Formula  Method  Remark  Young's modulus [GPa]
amorphous silicon magnesium oxynitride (Si0.93Mg0.07O1.476N0.302)  ML-r2SCAN+rVV10  a learned potential made the glass  95